According to ML-r²SCAN, Sr<sub>2</sub>Ag(InO<sub>3</sub>)<sub>2</sub> (space group C2/m, #12) has a m<sub>e</sub>* of 4 m_0. At the ML-r²SCAN level, Sr2Ge7O16 (space group R-3) shows a m<sub>e</sub>* of 0.4 m_0. According to ML-r²SCAN+rVV10, GdAsSe3 (space group R3m) has a m<sub>e</sub>* of 0.3 m_0. According to ML-r²SCAN+rVV10, ordered Sr<sub>3</sub>Sb<sub>1.5</sub>P<sub>0.5</sub> (space group Ama2, #40) has a m<sub>e</sub>* of 0.3 m_0. According to ML-r²SCAN, BaTiF6 (space group P-1) has a m<sub>e</sub>* of 18 m_0. At the ML-r²SCAN level, Cr2Se3O15 (space group P42/mnm) shows a m<sub>e</sub>* of 19 m_0. According to ML-r²SCAN, Li<sub>2</sub>ZnH<sub>4</sub> (lithium zinc hydride) (space group Pnma, #62) has a m<sub>e</sub>* of 0.6 m_0. According to ML-r²SCAN, CaHg<sub>2</sub>O<sub>3</sub> (calcium mercury oxide) (space group C2, #5) has a m<sub>e</sub>* of 0.8 m_0. According to ML-r²SCAN+rVV10, Cs3RhCl6 (space group C2/m) has a m<sub>e</sub>* of 2.1 m_0. At the ML-r²SCAN+U level, MnV4Fe7As2O26 (space group P21/m) shows a m<sub>e</sub>* of 8 m_0. According to ML-r²SCAN+rVV10, Ba2Zn2P3 (space group C2/m) has a m<sub>e</sub>* of 0.5 m_0. At the ML-r²SCAN+rVV10 level, Cs<sub>3</sub>Bi<sub>2</sub>Br<sub>9</sub> (cesium bismuth bromide) (space group P-3m1, #164) shows a m<sub>e</sub>* of 0.5 m_0. At the ML-r²SCAN level, Ca<sub>3</sub>GaHgRuO<sub>8</sub> (space group Cm, #8) shows a m<sub>e</sub>* of 5 m_0. According to ML-r²SCAN+U, TlY<sub>2</sub>BiO<sub>7</sub> (thallium yttrium bismuth oxide) (space group C222<sub>1</sub>, #20) has a m<sub>e</sub>* of 0.4 m_0. According to ML-r²SCAN, Mg7Sc16Si7PdO46 (space group P21/c) has a m<sub>e</sub>* of 27 m_0. According to ML-r²SCAN+rVV10, Rb2CdHg4AsBr9 (space group P-1, No. 2) has a m<sub>e</sub>* of 0.5 m_0. According to ML-r²SCAN+U, Cs2NaCrF6 (space group R-3m) has a m<sub>e</sub>* of 15 m_0. At the ML-r²SCAN+rVV10 level, C<sub>18</sub>H<sub>14</sub>FNO<sub>2</sub> (space group P-1, #2) shows a m<sub>e</sub>* of 8 m_0. At the ML-r²SCAN, without spin-orbit coupling, over all directions level, Mg<sub>6</sub>SiCN<sub>9</sub> (space group C2/m, #12) shows a m<sub>e</sub>* of 1.1 m_0. At the ML-r²SCAN+rVV10 level, Si<sub>32</sub>H<sub>28</sub>CuN<sub>4</sub>O<sub>8</sub> (space group P-1, #2) shows a m<sub>e</sub>* of 8 m_0. According to ML-r²SCAN+rVV10, C<sub>8</sub>H<sub>13</sub>B<sub>2</sub>NO<sub>4</sub> (space group P2<sub>1</sub>, #4) has a m<sub>e</sub>* of 6 m_0. According to ML-r²SCAN, Ca2Pb3O8 (space group P212121) has a m<sub>e</sub>* of 0.3 m_0. According to ML-r²SCAN+rVV10, C<sub>10</sub>H<sub>16</sub>Cl<sub>2</sub>S<sub>4</sub> (space group C2/c, #15) has a m<sub>e</sub>* of 3 m_0. At the ML-r²SCAN level, Y<sub>2</sub>Zr<sub>2</sub>O<sub>5</sub>S<sub>2</sub> (space group I4/mmm, #139) shows a m<sub>e</sub>* of 0.7 m_0.